crystal	symmetry	method	formation energy [eV per atom]
InRh3Te2S3	P2_12_12_1, no. 19	ML-r2SCAN meta-GGA	-0.60